Machine-learning estimates, not calculations

compound  functional  remark  W_sep [J m-2]
hexagonal NbSi2(0001) grown on trigonal MgO2H2(0001)  ML-predicted r2SCAN+rVV10  this method failed a lab check: work of separation  0.5